Predictions of a model fitted to DFT for real and hypothetical materials (not calculations)

ML-r2SCAN+rVV10 predicts that amorphous Sr51Zr37Ta12 oxide (remark: a learned potential made the glass) has an energy of formation from the elements of -3.41 eV/atom.

ML-r²SCAN predicts that Cs3BaI5 in #8 has an estimated band gap Eg of 4.23 eV.

ML-r2SCAN with HSE06 band edges predicts that the ErPt3/silicon(100) metal-semiconductor junction, with O segregated at the interface (remark: this method failed a lab check; 4f levels left out) has an n-type SBH of 0.59 eV.

ML-HSE gives Sc3MoN4 in P-1 an estimated band gap Eg of 0.53 eV.

ML-r2SCANh predicts that Sr3Al2As4 in #15 has an electronic part of the relative permittivity (εel) of 7.66.

ML-r²SCAN predicts that largely disordered Ca3Sc on an amorphous zirconia substrate, with 4.5 interfacial O atoms per nm² (remark: a learned potential made the glass) has an unrelaxed work of separation of 4.05 J m⁻².

an ML model of the study of a defect (r2SCAN, against HSE06's band edges) gives interstitial C in BaSr3Ti4O12 in P4/mmm (remark: further charges may be stable) a defect formation enthalpy at mid-gap EF under the growth conditions most favourable to the defect of 1.31 eV.

ML-r²SCAN gives the interchange of one Ag atom and one Cu atom in AgCuRhO4 in #74 (charge: 0) a site-exchange energy for two neighboring atoms of 0.51 eV.

ML-HSE gives Ho2O2S in P-3m1 (remark: 4f levels left out) an estimated band gap Eg of 4.15 eV.

an ML model of an optimally tuned hybrid with spin-orbit coupling predicts that CuTi(AsO4)2 in #82 has an estimated band gap Eg of 4.62 eV.

ML-r2SCAN+rVV10 with HSE06 band edges predicts that 1T-TaS2/ML tin disulfide (remark: this method failed a lab check) has an n-type SBH of 0.36 eV.

an ML model of the study of adsorption in HSE06 (starting from r2SCAN+rVV10's structures) predicts that a (10-17) slab of NaGd4S5 in #166 has an E_ads of CO (HSE06) of -0.80 eV.